Estimated by a model fitted to DFT

1. Fm-3m LaMg3(111) on Cmcm ScSi(111): surrogate r2SCAN+rVV10 ideal work of separation 1.8 J m⁻²
2. P63/mmc TiSe(10-10) on R-3c Ti2O3(11-20): surrogate r2SCAN+rVV10 ideal work of separation 1 J m⁻²